Surrogate-model predictions

At the ML-predicted r²SCAN+rVV10 level, Zr(0001) on KMgF$_{3}$(110) (remark: this method failed a lab check: a work of adhesion's change between two substrates) shows a work of separation of 0.96 J/m². According to ML-predicted r²SCAN+rVV10, P6222 NbSi2(10-10) on P4132 Mo3Al2C(110) has a work of separation of 4.1 J/m². According to ML-predicted r²SCAN+rVV10, LiI(100) (Fm$\bar{3}$m) with a LaCuOS(001) (P4/nmm) overlayer has a work of separation of 0.81 J/m². According to ML-predicted r²SCAN+rVV10, MgB$_{4}$(101) (Pnma) with a TaC(100) (Fm$\bar{3}$m) overlayer (remark: this method failed a lab check: work of separation) has a work of separation of 2.2 J/m². At the ML-predicted r²SCAN+rVV10 level, PtS(101) (P4$_{2}$/mmc) with a NdPt$_{2}$(100) (Fd$\bar{3}$m) overlayer (remark: this method failed a lab check: work of separation) shows a work of separation of 2.37 J/m². According to ML-predicted r²SCAN+rVV10, P63/mmc Ti2AlC(0001) on P4/mbm RbAlF4(001) (remark: this method failed a lab check: work of separation) has a work of separation of 0.05 J/m². At the ML-predicted r²SCAN+rVV10 level, TiAl(101) on LiTaO$_{3}$(11$\bar{2}$0) (remark: this method failed a lab check: a work of adhesion's change between two substrates) shows a work of separation of 2.08 J/m². According to ML-predicted r²SCAN+rVV10, Au(111) on Nb-ended Nb$_{2}$AlC(0001) (remark: this method has passed no lab check, and failed one on pairs that react) has a work of separation of 4.16 J/m².